{"compound": "Pt (111)/monolayer WSi2N4 junction", "method": "ML-r2SCAN+rVV10", "unrelaxed W_sep [J m⁻²]": 0.56}
{"compound": "BaCN2", "space_group": "No. 122", "system": "native N interstitial", "method": "ML-HSE06", "remark": "further charges may be stable", "(-/0) defect level above the top of the valence band [eV]": 2.16}
{"compound": "amorphous Co–Sn–B (76 at.% Co, 3 at.% Sn and 21 at.% B)", "method": "ML-r2SCAN", "remark": "a learned potential made the glass", "formation energy per atom (E_form) [eV/atom]": 0.05}
{"compound": "SrSnAs2S8", "space_group": "No. 147", "method": "ML-HSE06", "predicted electronic band gap [eV]": 1.58}
{"compound": "a-SiO2/(Sn,Tm)O_x/a-HfO2 (Sn:Tm = 75:25 in the interlayer)", "method": "ML-r2SCAN", "remark": "a learned potential made the glass; this method failed a lab check; the HfO2 is largely crystalline", "V_t shift [V]": -0.065}
{"compound": "C2H6NiO6", "space_group": "P21/c", "system": "(12-1) surface, from the bulk band edges", "method": "ML-HSE06", "VBM depth below vacuum [eV]": 7.72}
{"compound": "LaMnSbO (100)", "space_group": "No. 129", "system": "from the bulk band edges", "method": "ML-r2SCAN", "VBM depth below vacuum [eV]": 3.55}
{"compound": "YSc0.75In0.25O3/LaScO3 on BaSnO3(001)", "method": "an ML model of a dielectric-dependent hybrid + spin-orbit coupling", "remark": "this method failed a lab check", "valence band offset (first layer relative to the second layer) [eV]": 0.01}
{"compound": "AgTeHgGeS4", "space_group": "I-4", "system": "N on S's site, in the growth that favours it most", "method": "ML-r2SCAN with HSE06 band edges", "remark": "further charges may be stable", "defect formation enthalpy with the Fermi energy at midgap [eV]": 3.02}
{"compound": "C14H12CdO7", "space_group": "Ima2", "method": "ML-HSE06", "predicted electronic band gap [eV]": 4.12}
{"compound": "VCr3Al2", "space_group": "No. 99", "method": "ML-r2SCAN", "shear modulus μ [GPa]": 96}
{"compound": "NiAl (110)/monolayer MoSi2N4 junction", "method": "ML-r2SCAN+rVV10 with HSE06 band edges", "remark": "this method failed a lab check", "n-type Schottky barrier [eV]": 1.02}
{"compound": "SrCu3Mn4O12", "space_group": "No. 204", "method": "ML-r2SCAN+U", "remark": "without LO-TO splitting", "top zone-centre optical mode [cm^-1]": 646}
{"compound": "crystalline HfMoC2 on amorphous Al2O3 with 7 O/nm² between them", "method": "ML-r2SCAN", "remark": "a learned potential made the glass", "rigid work of separation [J m⁻²]": 2.08}
{"compound": "Imm2 Cu2GeTe3 (101)/Pnma YF3 (010) Schottky contact", "method": "ML-r2SCAN+rVV10 with HSE06 band edges", "remark": "this method failed a lab check", "n-type Schottky barrier [eV]": 3.94}
{"compound": "Ba3Mg2(BO3)3F", "space_group": "Pnma", "system": "(013) surface", "method": "ML-r2SCAN", "E_surf [J m⁻²]": 0.83}
{"compound": "TlAgPbP2S5", "space_group": "No. 1", "method": "ML-r2SCANh", "static dielectric constant κ": 21.7}
{"compound": "Pd2B", "space_group": "No. 140", "method": "ML-r2SCAN", "predicted electronic band gap [eV]": 0.00}
{"compound": "P42/mnm TiO2 (110) with a Pna21 LiB3O5 (100) overlayer", "method": "ML-r2SCAN+rVV10", "remark": "this method failed a lab check", "interfacial work of separation [J m⁻²]": 0.88}
{"compound": "La5MnOs3O16 (-111)", "space_group": "No. 2", "method": "ML-r2SCAN+U", "VBM depth below vacuum [eV]": 4.89}
{"compound": "Sr2CdMoO6", "space_group": "No. 225", "method": "ML-PBEsol+U", "static dielectric constant κ": 47.7}
{"compound": "P42/mnm GeO2(100) on P-421m BaS3(001)", "method": "ML-r2SCAN+rVV10 with HSE06 band edges", "valence band offset (film relative to the substrate) [eV]": -2.49}
{"compound": "amorphous Ge–Sb–Se–S (24 at.% Ge, 38 at.% Sb, 34 at.% Se and 4 at.% S)", "method": "ML-r2SCAN", "remark": "a learned potential made the glass", "static relative permittivity ε_r": 27.2}
{"compound": "Fm-3m LiBr(100) on P-3m1 Ag2F(01-11)", "method": "ML-r2SCAN+rVV10", "remark": "this method failed a lab check", "interfacial work of separation [J m⁻²]": 0.67}
{"compound": "β-In0.25Ga1.75O3–β-Al0.75In0.5Ga0.75O3 heterointerface on a (010) β-Al0.75In0.25GaO3 substrate", "method": "an ML model of a dielectric-dependent hybrid + spin-orbit coupling", "remark": "this method failed a lab check", "conduction band offset (second layer relative to the first layer) [eV]": 0.20}
{"compound": "P4/mmm TiAlN2 (001) [rock salt (100)]/P-4m2 AlInP2 (100) [zincblende (110)] Schottky contact, lattice match 2", "method": "ML-r2SCAN+rVV10 with HSE06 band edges", "remark": "this method failed a lab check", "n-type Schottky barrier [eV]": 1.02}
{"compound": "KNa2YSi6O15", "space_group": "No. 74", "system": "Al incorporated on the Si sublattice", "method": "ML-r2SCAN with HSE06 band edges", "remark": "further charges may be stable", "(-/0) defect level above the top of the valence band [eV]": 1.62}
{"compound": "a-SiO2/(Sc,Yb)O_x/a-HfO2 (Sc:Yb = 50:50 in the interlayer)", "method": "ML-r2SCAN", "remark": "a learned potential made the glass; this method failed a lab check; the HfO2 is largely crystalline", "V_t shift [V]": -0.179}
{"compound": "KZr2O2N", "space_group": "P63/mmc", "method": "ML-r2SCAN", "shear modulus μ [GPa]": 85}
{"compound": "Ag2MgSnSeS3", "space_group": "No. 82", "system": "Rh incorporated on the Sn sublattice", "method": "ML-r2SCAN with HSE06 band edges", "remark": "further charges may be stable", "(-/0) defect level above the top of the valence band [eV]": 1.26}
{"compound": "Si0.40625Ge0.59375/O on Si0.21875Ge0.78125(001)", "method": "ML-HSE06 + spin-orbit coupling", "remark": "this method failed a lab check", "valence band offset (first layer relative to the second layer) [eV]": 1.14}
{"compound": "Au (111) on a HfSi (111) substrate", "method": "ML-r2SCAN+rVV10", "remark": "this method failed a lab check", "interfacial work of separation [J m⁻²]": 2.67}